# Surrogate-model predictions for known or invented materials (not first-principles results)

ML-r2SCAN+rVV10 run on Si2P2CO7 [I41/amd, no. 141] finished: predicted band gap = 5.64 eV
ML-r²SCAN run on Ca14Ti5B4As2C3 [P3m1, no. 156] finished: predicted band gap = 0.00 eV
ML-r²SCAN run on Ba3IrN3 (barium iridium nitride) [P63/m, no. 176] finished: predicted band gap = 0.00 eV
ML-r²SCAN run on Ti5Os4 intermetallic [P-3m1, no. 164] finished: predicted band gap = 0.00 eV
ML-r²SCAN run on Sc3Ga2Ag [P-3m1] finished: predicted band gap = 0.00 eV
ML-r2SCAN+rVV10 run on C24H22ClNO3 [Amm2, no. 38] finished: predicted band gap = 2.79 eV
ML-r²SCAN run on La2Co4Al intermetallic [P-6m2, no. 187] finished: predicted band gap = 0.00 eV
ML-r²SCAN run on La6Ga5Si (lanthanum gallium silicide) [Cmmm, no. 65] finished: predicted band gap = 0.00 eV
ML-r²SCAN run on Hf8RhCu3 intermetallic [P4/mmm, no. 123] finished: predicted band gap = 0.00 eV
ML-r²SCAN run on SrPt6P2 (strontium platinum phosphide) [Cmmm, no. 65] finished: predicted band gap = 0.00 eV
ML-r²SCAN run on SrCu3Si2 (strontium copper silicide) [P-6, no. 174] finished: predicted band gap = 0.00 eV
ML-r²SCAN run on CuNiCr4Te8 (copper nickel chromium telluride) [F-43m, no. 216] finished: predicted band gap = 0.00 eV